Machine-learning estimates, not calculations

With ML-r2SCAN+rVV10, we obtain for Fd3̄m Ge(100) on an I4/m Ba₂CaWO₆(110) substrate an interfacial work of separation of 1.3 J m⁻².
Calculations on Pm3̄m PrHg(110) on an Immm LiC(101) substrate with ML-r2SCAN+rVV10 (remark: this method failed a lab check: work of separation) yield an interfacial work of separation of 0.9 J m⁻².
Calculations on R3̄m Y₂C(0001) on a 4H SiC(0001)A substrate with ML-r2SCAN+rVV10 (remark: this method failed a lab check: work of separation) yield an interfacial work of separation of 3.6 J m⁻².
Calculations on P6/mmm HfB₂(101̄1) on a Pnma SrCaGe(001) substrate with ML-r2SCAN+rVV10 (remark: this method failed a lab check: work of separation) yield an interfacial work of separation of 1.7 J m⁻².
With ML-r2SCAN+rVV10, we obtain for P6/mmm CoSn(101̄0) on a P2₁/m ZrS₃(001) substrate (remark: this method failed a lab check: work of separation) an interfacial work of separation of 1 J m⁻².
Calculations on P6₃/mmc RhTe(101̄0) on a P6₃/mmc Nd(0001) substrate with ML-r2SCAN+rVV10 yield an interfacial work of separation of 2.5 J m⁻².
Calculations on P6̄m2 MoC(112̄0) on a Fm3̄m Pb(111) substrate with ML-r2SCAN+rVV10 yield an interfacial work of separation of 2 J m⁻².
With ML-r2SCAN+rVV10, we obtain for P6₂22 NbSi₂(101̄0) on an Im3̄m Fe(110) substrate an interfacial work of separation of 4 J m⁻².
Calculations on the ZnO(112̄0) (wurtzite type)–Pb(111) interface with ML-r2SCAN+rVV10 (remark: this method failed a lab check: a work of adhesion's change between two substrates) yield an interfacial work of separation of 0.7 J m⁻².
Calculations on P63/mmc Ru2B3(10-11) on P63/mmc WSe2(0001) with ML-r2SCAN+rVV10 (remark: this method failed a lab check: work of separation) yield an interfacial work of separation of 0.9 J m⁻².
With ML-r2SCAN+rVV10, we obtain for Ta(110) on ThO2(110) (fluorite structure) (remark: this method failed a lab check: a work of adhesion's change between two substrates) an interfacial work of separation of 1.6 J m⁻².
Calculations on Pnnm NiSb₂(010) on a R3̄m RbNdS₂(101̄4) substrate with ML-r2SCAN+rVV10 (remark: this method failed a lab check: work of separation) yield an interfacial work of separation of 0.4 J m⁻².
With ML-r2SCAN+rVV10, we obtain for Fm3̄m Co₂MnSi(110) on a Cmcm Hf₃AlN(001) substrate an interfacial work of separation of 3.6 J m⁻².
Calculations on Fm-3m Fe3Si(111) on Fm-3m ScSb(100) with ML-r2SCAN+rVV10 yield an interfacial work of separation of 2.1 J m⁻².
Calculations on Pnma Ni₂Si(001) on a Fm3̄m Au(100) substrate with ML-r2SCAN+rVV10 yield an interfacial work of separation of 3 J m⁻².
Calculations on R3̄m RbSmSe₂(0001) on a P6₃/mmc BN(0001) substrate with ML-r2SCAN+rVV10 yield an interfacial work of separation of 0.2 J m⁻².
Calculations on Pm3̄m FeRh(110) on a Pmmn Cu₃Al(021) substrate with ML-r2SCAN+rVV10 yield an interfacial work of separation of 3.5 J m⁻².
Calculations on Pbcn Mo₂C(101) on a Fm3̄m LaSe(100) substrate with ML-r2SCAN+rVV10 yield an interfacial work of separation of 2.1 J m⁻².
With ML-r2SCAN+rVV10, we obtain for Pm3̄m Ba₃SnO(110) on a Pm3̄m NdCd(110) substrate an interfacial work of separation of 1.1 J m⁻².
Calculations on I-42d CuBS2(101) on Pa-3 MgTe2(100) with ML-r2SCAN+rVV10 yield an interfacial work of separation of 0.7 J m⁻².
Calculations on P6/mmm TiB₂(0001) on a P3̄1c Ti₆O(101̄0) substrate with ML-r2SCAN+rVV10 yield an interfacial work of separation of 7.1 J m⁻².
Calculations on Pca21 ZrO2(210) on Pbca HfO2(011) with ML-r2SCAN+rVV10 yield an interfacial work of separation of 3.5 J m⁻².
With ML-r2SCAN+rVV10, we obtain for Pm3̄m YAg(111) on a Fm3̄m Mg₂Ge(110) substrate (remark: this method failed a lab check: work of separation) an interfacial work of separation of 1.9 J m⁻².
With ML-r2SCAN+rVV10, we obtain for Pm3̄m SrHg(100) on a Fm3̄m Al(100) substrate an interfacial work of separation of 1.9 J m⁻².